Estimates, from a fitted model

The room-temperature ML-estimated modulus of elasticity in HfNiSb is 158 GPa. The room-temperature ML-estimated modulus of elasticity in SrV is 26.5 GPa.